Surrogate-model predictions

| crystal | theory | remark | ideal work of separation (W_sep) [J m-2] |
|---|---|---|---|
| Hf (10-11) [P63/mmc] grown on LuMg (110) [Pm-3m] | estimated r2SCAN+rVV10 | - | 2.92 |
| P6/mmm HfB2(0001) on Fm-3m PbTe(111) | estimated r2SCAN+rVV10 | this method failed a lab check: work of separation | 2.57 |
| Li2AgSb (100) [F-43m] grown on ScPtSb (100) [F-43m] | estimated r2SCAN+rVV10 | - | 1.77 |
| Ti (10-11) [P63/mmc] grown on Bi2TeO5 (100) [Aem2] | estimated r2SCAN+rVV10 | this method failed a lab check: work of separation | 5.17 |
| P63/mmc Hf(10-10) on Pm-3m ZrRu(100) | estimated r2SCAN+rVV10 | - | 5.58 |
| TlInSe2 (100) [I4/mcm] grown on CuInSe2 (101) [I-42d] | estimated r2SCAN+rVV10 | - | 0.39 |
| V2C (010) [Pbcn] grown on NiO (100) [Fm-3m] | estimated r2SCAN+rVV10 | this method failed a lab check: work of separation | 1.74 |
| Pm-3m RuAl(110) on I-42d CuGaTe2(110) | estimated r2SCAN+rVV10 | this method failed a lab check: work of separation | 1.9 |
| PdSb2 (100) [Pa-3] grown on Ta (100) [Im-3m] | estimated r2SCAN+rVV10 | - | 3.04 |
| In (110) [I4/mmm] grown on AgYTe2 (001) [P-421m] | estimated r2SCAN+rVV10 | this method failed a lab check: work of separation | 0.5 |
| NaInSe2 (10-14) [R-3m] grown on PtP2 (100) [Pa-3] | estimated r2SCAN+rVV10 | - | 0.96 |
| ScSi (010) [Cmcm] grown on BaCu2Se2 (001) [Pnma] | estimated r2SCAN+rVV10 | this method failed a lab check: work of separation | 2.27 |